Machine-learning estimates, not calculations

the YB2(10-11)/MgS(100) interface was studied in surrogate r2SCAN+rVV10 (remark: this method failed a lab check: work of separation), where its work of separation equals 0.9 J/m2.
the LaPt2(100)/SrPd5(10-10) interface was studied in surrogate r2SCAN+rVV10, where its work of separation equals 3.55 J/m2.
the BaMg2Bi2(10-11)/ZnO2H2(001) interface was studied in surrogate r2SCAN+rVV10, where its work of separation equals 1.14 J/m2.
Within surrogate r2SCAN+rVV10, the ThGe(100)/AgLaOS(102) interface (remark: this method failed a lab check: work of separation) is found to have a work of separation of 1.23 J/m2.
Within surrogate r2SCAN+rVV10, CuPd(110) on YTaO4(−111) (M′-fergusonite type) (remark: this method failed a lab check: a work of adhesion's change between two substrates) is found to have a work of separation of 0.96 J/m2.
Within surrogate r2SCAN+rVV10, the Ru5Si3(010)/Ba3SnO(110) interface is found to have a work of separation of 1.8 J/m2.
Within surrogate r2SCAN+rVV10, K(110) on TiO2(100) (rutile structure) (remark: this method failed a lab check: a work of adhesion's change between two substrates) is found to have a work of separation of 1.06 J/m2.
the Cr3C2(001)/Hf3Ge(100) interface was studied in surrogate r2SCAN+rVV10, where its work of separation equals 4.42 J/m2.